At the ML-r²SCAN+rVV10 level, Ba3Ge2As4 in C2/c, #15 shows a speed of longitudinal sound waves of 3.79 km/s.